Estimated by a model fitted to DFT

formula  space group  case  theory  remark  result
diamond cubic elemental silicon  Fd-3m  O in an interstitial position next to Cu in an interstitial position  ML-predicted HSE06  -  E_bind for neutral pair from neutral constituents (energy released on pairing) 0.24 eV
monoclinic zirconium(IV) oxide  P21/c  Cl in an interstitial position next to a Hf dopant on a Zr site  ML-estimated HSE06  -  E_bind for (Hf_Zr-Cl_i)^{1-} formed from Hf_Zr^{0} + Cl_i^{1-} (energy released on pairing) 0.12 eV
β-trisilicon tetranitride  -  Na dopant on a Si site next to a Hf dopant on a Si site  ML-predicted HSE06  -  E_bind for (Hf_Si-Na_Si)^{1-} formed from Hf_Si^{0} + Na_Si^{1-} (energy released on pairing) 0.7 eV
4H-SiC  P63mc  P on Si's site next to interstitial K  ML-HSE06  shallow levels aren't counted  transition level ε(2+/0) measured from the VBM 2.77 eV